Predictions of a model fitted to DFT for known or invented materials (not simulated directly).

Pb(111)/Ti-terminated Ti₂GaC(0001) / ML-r2SCAN+rVV10 (remark: this method failed a lab check) / ideal work of separation (W_sep): 2.8 J m-2
W(110)/W₂B(101) / ML-r2SCAN+rVV10 (remark: this method failed a lab check) / ideal work of separation (W_sep): 5.7 J m-2